ML-r2SCAN gives the Th–Ta antisite pair in TaThGe (#62) (charge: 0) an energy cost of swapping two nearby atoms of 1.9 eV. ML-r2SCAN gives the dilute limit of Rh doping in W an enthalpy of solution from the pure element of 1.0 eV. ML-r²SCAN with hybrid band edges gives GaN covered by a-Nb0.9Si0.1Se2.45 (remark: a learned potential made the glass; this method failed a lab check) a ΔEc (barrier for electrons) of 0.9 eV. ML-r2SCAN gives a V3La electrode on a-HfO2 (remark: a learned potential made the glass) an unrelaxed work of separation of 2.8 J m-2.